## NaSbO$_3$/PbZrO$_3$, pseudomorphic on PrScO$_3$(001)
an ML model of a dielectric-dependent hybrid with spin–orbit coupling results
remark: this method failed a lab check
conduction band offset ΔE$_c$ (positive if lower in NaSbO$_3$): 2.0 eV